Note: every value here is a machine-learned estimate of the named method's result; none was calculated or measured. Some random noise has been added.

The ML-r2SCAN data give the work of separation for the iridium (111)-on-Sr-terminated strontium hafnate (010) (orthorhombic perovskite type) interface carrying an amount of Cl equivalent to 0.60 ML (remark: not checked against measurements) as 0.4 J/m^2.
For Ta at an interstitial site at the buried interface of lanthanum tristannide-covered silicon (110) (remark: an idealized interface), the dopant segregation energy at the ML-r2SCAN level of theory is -2.6 eV.
Applied to one Pt atom in an interstitial position at the ruthenium/germanium (111) interface (remark: an idealized interface), ML-r2SCAN gives the interfacial segregation energy as about -1.3 eV.
The predicted relaxed work of separation (impurity left on the energetically preferred surface) for platinum (001) on hafnium silicate (100) (zircon type) with a sheet density of 4.3e14 O atoms per cm² where the two meet (remark: not checked against measurements), using ML-r2SCAN, is 0.8 J/m^2.
For cobalt (0001) bonded to vanadium monoboride (111) (CrB type) with an amount of N equivalent to 0.71 ML in between (remark: not checked against measurements), the relaxed work of separation expected from ML-r2SCAN is 2.8 J/m^2.
The ML-HSE06 prediction for the pairing energy (neutral pair from neutral constituents, energy cost of separating the pair) of a complex of a substitutional nitrogen impurity at the oxygen site and vanadium in an interstitial position in corundum (aluminium oxide) is about 6.1 eV.
